| Compound | Symmetry | Functional | Predicted VBM–CBM gap [eV] |
|---|---|---|---|
| LiBaLaTeO6 | R3 | an ML model of an optimally tuned hybrid with spin-orbit coupling | 6.09 |
| SrPd2SbAs | I4/mmm | ML-hybrid DFT (HSE06) | 0.00 |
| RaCe₂O₄ | Pmna, No. 53 | ML-hybrid DFT (HSE06) | 2.03 |
| KIn6Te3AuSe5 | C2/c | ML-QSGW | 2.14 |
| YSnBi₂ | I4/mmm, No. 139 | ML-hybrid DFT (HSE06) | 0.00 |
| IrSiTe₃ | P1̄, No. 2 | ML-hybrid DFT (HSE06) | 0.87 |
| C₃₀H₂₄Cl₂LiIn₄O₂ | P1̄, No. 2 | ML-hybrid DFT (HSE06) | 1.79 |
| Ca3Lu4Cd4As2Se10 | P2 | ML-hybrid DFT (HSE06) | 1.65 |
| Cs₃Gd₇V₁₂S₃₆O₅ | P2₁, No. 4 | ML-hybrid DFT (HSE06) | 1.62 |
| Cs2BiPdO6 | C2/m | ML-hybrid DFT (HSE06) | 1.80 |
| Cd₁₁Zn₄VTe₁₆ | Cm, No. 8 | ML-hybrid DFT (HSE06) | 1.32 |
| quadruple perovskite AgCu₃V₄O₁₂ | - | ML-hybrid DFT (HSE06) | 0.00 |
| LaNi₄P₁₂ | Im3̄, No. 204 | ML-hybrid DFT (HSE06) | 0.00 |
| FeAs₂F₈ | P1̄, No. 2 | ML-hybrid DFT (HSE06) | 4.31 |
| Ba₂CaGaTe₃Se₂ | P2₁/c, No. 14 | ML-hybrid DFT (HSE06) | 0.13 |
| Tl3LaY2Te6 | C2/m | ML-hybrid DFT (HSE06) | 1.14 |
| La3NiAlO7 | P63 | ML-hybrid DFT (HSE06) | 4.71 |
| Sr₂AgF₈ | P1̄, No. 2 | ML-hybrid DFT (HSE06) | 2.55 |
| Si₄H₇GaO₈ | Ibam, No. 72 | ML-hybrid DFT (HSE06) | 6.70 |
| LiRhO2 | Pmmn | ML-hybrid DFT (HSE06) | 3.12 |
| Ir4TeS5 | P21/m | ML-hybrid DFT (HSE06) | 0.81 |
| MgInF₃ | I4̄m2, No. 119 | ML-hybrid DFT (HSE06) | 2.87 |
| YGa3Ge6N12 | Pna21 | ML-DD-RSH-CAM with spin-orbit coupling | 4.04 |
| Ba₉Sr₆Nb₅Ag₅O₃₀ | P2₁/c, No. 14 | ML-hybrid DFT (HSE06) | 3.22 |